Estimates, from a fitted model

Lab notebook, p. 12: hexagonal scandium magnesium gallium sulfide (Sc3MgGaS7) (P63), ML-estimated enthalpy of formation from the elements = -1.74 eV/at.
Exercise 4. Use the fact that the ML-estimated enthalpy of formation of the Co-Fe compound Co1.3Fe11.7 is 0.00 eV/atom.
Under ambient conditions, molybdenum niobium sulfide (Mo0.99Nb0.01S2) has an ML-estimated E_g of 1.83 eV.
At ambient conditions the ML-estimated E_g of Na0.57Zr0.4Ti0.6Bi0.43O3 is 3.2 eV.
Furthermore, ordered HfSi1.5Ge0.5 exhibits an ML-estimated thermal conductivity k of 14 W/(m K).
Sample: the In-Ru compound InRu3. Known ML-estimated formation enthalpy per atom: 0.12 eV/atom.
Sr0.97Ba0.03Ni2Br2    ML-estimated band gap    3.23 eV
Using barium mercury telluride (Ba0.23Hg0.77Te)? Its ML-estimated band-gap energy is 0.70 eV.
The ML-estimated bulk modulus K exhibited by TaIrP is 200 gigapascals.
Product: potassium telluride (KTe2)
ML-estimated electron affinity: 3.05 eV
The ML-estimated thermal conductivity characteristic of mercury selenide (HgSe5) is 0.464 W/(m K).
props['zinc tin nitride (Zn1.59Sn0.41N2)']['ML-estimated electron affinity'] = '4.40 eV'
In orthorhombic dysprosium terbium iron oxide (Dy0.9Tb0.1FeO3) (space group Pnma), ML-estimated band gap is 2.32 electron volts.
At room temperature the ML-estimated band-gap energy of Rb2Ge2S5 is approximately 3.0 eV.
Near room temperature, the ML-estimated E_g of Cu1.84Ag0.16PbSiS4 is 2.17 electron volts.
Under ambient conditions, TmSbPt4 has an ML-estimated thermal conductivity of 9.4 W/(m K).